Task: estimate the ML-r2SCAN+U, with HSE06's ε∞ result for Zr7Zn7CoB14O44 (Pmm2).
Answer: static permittivity 13.4

Q: What does ML-r2SCAN+U and HSE06 give for Sr2FePO6 (P-1)?
A: The static permittivity is 19.0.

Q: What does ML-DFT (r2SCAN) give for melilite-type Ba2MgGe2O7?
A: The static permittivity is 8.4.

Task: estimate the ML-DFT (r2SCAN) result for CaHgO2 (R-3m).
Answer: static permittivity 7.3

Task: estimate the ML-r2SCAN+U and HSE06 result for BaCoFe4O8 (F-43m).
Answer: static permittivity 19.4

Task: estimate the ML-r2SCANh result for Ti3O3N2 (Cmcm).
Answer: static permittivity 37.7

Task: estimate the ML-DFT (r2SCAN) result for NbVO4F2 (P21/c).
Answer: static permittivity 38.8

Task: estimate the ML-DFT (r2SCAN) result for KLuZnTe3 (Cmcm).
Answer: static permittivity 12.5

Task: estimate the ML-r2SCAN+rVV10 result for HfTeS4 (C2/m).
Answer: static permittivity 66

Q: What does ML-DFT (r2SCAN) give for BaY6Si3Al6O24F2 (P3m1)?
A: The static permittivity is 12.4.

Q: What does ML-r2SCAN and r2SCAN+rVV10 give for Y2Te5 (C2/m)?
A: The static permittivity is 26.2.

Q: What does ML-DFT (r2SCAN) give for Li2MgO2 (Ibam)?
A: The static permittivity is 7.5.